Estimates, from a fitted model

Table. ML-estimated formation enthalpy [eV/atom].
Ca₂ThZr₂Nb₂O₁₃: -3.5
Np3Br: -0.70
ThDy4S8 (C2/c): -2.3
ThZrO4: -4.0
NdPu₅: -0.22
Mg₃U₂ (No. 164): 0.03
Ca₃Th₃Ge₇O₁₉: -2.8
Rb₂NaPuCl₆: -2.3
Y₂.₈₄Th₀.₁₆Fe₅O₁₂: -2.6
ThGe₃ (No. 194): -0.53